Estimates, from a fitted model

# ML-estimated highest Raman-active frequency [cm-1]
BaAsSe₃ is 282
MnH₂ is 1483
Nd₃BiO₆ is 582
LiBr₀.₇Cl₀.₃ is 212
Al₃SbP₂ is 431
CeMoN₃ is 788
ErNbWO7 is 980
K₂NaAlO₃ (Cmme, No. 67) is 751